Surrogate-model predictions for materials that may not exist (not calculations):

We ran ML-r2SCAN meta-GGA on Rh3In2CrZnNb2 (P-62m, no. 189) and found that its modulus of rigidity is 60 GPa.
We ran ML-r²SCAN+rVV10 on Li2Y2Ge2Mo9O24 (R3m, no. 160) and found that its modulus of rigidity is 48.7 GPa.
When Pt2SnTi (I4/mmm, no. 139) is calculated with ML-r2SCAN meta-GGA, the modulus of rigidity is 47.3 GPa.
We ran ML-r2SCAN meta-GGA on TaCu3O4 (R-3, no. 148) and found that its modulus of rigidity is 19.0 GPa.
When Al3PtSr (Pnma, no. 62) is calculated with ML-r2SCAN meta-GGA, the modulus of rigidity is 46.6 GPa.
When Zn6Cu3Pt2 (P1, no. 1) is calculated with ML-r2SCAN meta-GGA, the modulus of rigidity is 43.1 GPa.
We ran ML-r²SCAN+rVV10 on Ru2Ta2Ba5Se2O13 (Fmm2, no. 42) and found that its modulus of rigidity is 64 GPa.
We ran ML-r2SCAN meta-GGA on Ru2CsO6 (Fd-3m, no. 227) and found that its modulus of rigidity is 76 GPa.
We ran ML-r2SCAN meta-GGA on La2Fe15Sn2 (R-3m) and found that its modulus of rigidity is 48.6 GPa.
We ran ML-r2SCAN meta-GGA on In9Y4SbN12 (Cmcm, no. 63) and found that its modulus of rigidity is 61 GPa.
We ran ML-r2SCAN meta-GGA on RhCu3Al3Sc2Y4 (P-6m2, no. 187) and found that its modulus of rigidity is 29.2 GPa.
We ran ML-r2SCAN meta-GGA on Ni2PtAl3 (P4/mmm) and found that its modulus of rigidity is 68 GPa.
We ran ML-r2SCAN meta-GGA on CuPt2Sr3 (Pnma, no. 62) and found that its modulus of rigidity is 21.3 GPa.
When Nb2Ti4Sr4NaKN12 (P4/nmm, no. 129) is calculated with ML-r2SCAN meta-GGA, the modulus of rigidity is 48.5 GPa.
When Mo3Cs2Te4 (Pm-3m, no. 221) is calculated with ML-r2SCAN meta-GGA, the modulus of rigidity is 9.1 GPa.
When ZnCa2Hg2Te5 (I-4m2, no. 119) is calculated with ML-r2SCAN meta-GGA, the modulus of rigidity is 9.9 GPa.